# Learned estimates of DFT results for materials that may not exist (not simulated directly)

[ML-r2SCAN+rVV10] BaGeF6(11-20)/Rb2Se(111) (remark: this method failed a lab check): work of separation per unit area = 0.23 J m⁻²
[ML-r2SCAN+rVV10] TiN(100)/TeO2(100) (remark: this method failed a lab check): work of separation per unit area = 1.22 J m⁻²
[ML-r2SCAN+rVV10] MgAs4(100)/Ta2O5(100), coincidence cell 2 (remark: this method failed a lab check): work of separation per unit area = 0.54 J m⁻²
[ML-r2SCAN+rVV10] Pt(110)/YGe3(001) (remark: this method failed a lab check): work of separation per unit area = 4.36 J m⁻²
[ML-r2SCAN+rVV10] Th2N2Te(101)/cubic C(100) (remark: this method failed a lab check): work of separation per unit area = 1.58 J m⁻²
[ML-r2SCAN+rVV10] Ta2C(01-11)/NbB(001) (remark: this method failed a lab check): work of separation per unit area = 4.31 J m⁻²
[ML-r2SCAN+rVV10] Fm-3m Rb2PtCl6(111) on F-43m AlSb(100) (remark: this method failed a lab check): work of separation per unit area = 0.63 J m⁻²
[ML-r2SCAN+rVV10] Fm-3m Al(100) on Fm-3m LuN(100) (remark: this method failed a lab check): work of separation per unit area = 1.36 J m⁻²
[ML-r2SCAN+rVV10] Ag3Sn(100)/ZnGa2Te4(100) (remark: this method failed a lab check): work of separation per unit area = 0.53 J m⁻²
[ML-r2SCAN+rVV10] WSe2(0001)/TiSb2(112), coincidence cell 2 (remark: this method failed a lab check): work of separation per unit area = 0.35 J m⁻²
[ML-r2SCAN+rVV10] TiIr3(110)/La2Ti2O7(110) [Fd-3m] (remark: this method failed a lab check): work of separation per unit area = 1.59 J m⁻²
[ML-r2SCAN+rVV10] MgO(100)/ScAlO3(100) (remark: this method failed a lab check): work of separation per unit area = 1.12 J m⁻²